Values estimated by a neural network for possibly hypothetical materials (not calculations):

| compound | symmetry | functional | result |
|---|---|---|---|
| strontium titanium beryllium silicide (SrTi3Be2Si3) | P63/mmc, No. 194 | ML-DFT (PBEsol) | electron-phonon resistivity at 300 K 37 μΩ cm |
| Al(001) in contact with Sb2O3(100) | - | ML-r2SCAN+rVV10 with HSE06 band edges | Schottky barrier height for electrons 1.1 eV |